orthorhombic ZnAu2S4O16 (100) (Fdd2)
functional: ML-r²SCAN+rVV10
surface energy: 0.45 J/m²

amorphous La0.63Y0.17Ga0.17Hf0.03O0.89N0.42
functional: ML-r²SCAN+rVV10
remark: a learned potential made the glass
density: 6.00 g/cm³

MoPt2Si3/Si(110), with segregated N
functional: ML-r²SCAN with HSE06 band edges
remark: this method failed a lab check
electron barrier: 0.66 eV

orthorhombic Ni3Mg4Sb2O12 (Ibca)
functional: ML-r2SCAN meta-GGA
hole mass: 4.5 m_e